## tetragonal TaGaC (P4/nmm)
ML-PBEsol results
phonon-limited resistivity at 300 K: 21.1 μΩ cm

## orthorhombic CaAuCd2 (Cmcm)
ML-r2SCAN results
phonon-limited resistivity at 300 K: 15.6 μΩ cm

## tetragonal ScTe4 (P4/mcc)
ML-r2SCAN results
phonon-limited resistivity at 300 K: 86 μΩ cm

## tetragonal ZrTa2 (I4/mmm)
ML-PBEsol with spin–orbit coupling results
phonon-limited resistivity at 300 K: 36.1 μΩ cm

## monoclinic Hf5AlV2Si3C (C2/m)
ML-r2SCAN results
phonon-limited resistivity at 300 K: 81 μΩ cm

## tetragonal Zr2Co5SiB2 (P4/mbm)
ML-r2SCAN results
phonon-limited resistivity at 300 K: 36.4 μΩ cm

## orthorhombic Cs3Sc3Cl5F5 (Fdd2)
ML-r2SCAN results
phonon-limited resistivity at 300 K: 104 μΩ cm

## hexagonal Sc3InB (P-62m)
ML-PBEsol with spin–orbit coupling results
phonon-limited resistivity at 300 K: 75 μΩ cm

## Co3NiSi4 (Im-3m)
ML-r2SCAN results
phonon-limited resistivity at 300 K: 19.1 μΩ cm

## orthorhombic TaTi2NbO8 (Cmmm)
ML-r2SCAN results
phonon-limited resistivity at 300 K: 54 μΩ cm

## MgSr4N5 (I4/m)
ML-PBEsol results
phonon-limited resistivity at 300 K: 100 μΩ cm

## orthorhombic ordered TiGe1.5Si0.5 (Pmma)
ML-PBEsol results
phonon-limited resistivity at 300 K: 22.1 μΩ cm